Estimated by a model fitted to DFT

Q: What does ML-predicted r2SCAN+rVV10 give for Pm-3m HoMg(110) on P2/c Lu2WO6(001) (remark: this method failed a lab check: work of separation)?
A: The interface separation energy is 2.79 J/m^2.